ML estimates for materials that may not exist (not calculations).

ML-r2SCAN on a learned potential's paths run on Zn (P6₃/mmc), zinc vacancy migration, path: the easiest finished: diffusion barrier = 0.22 eV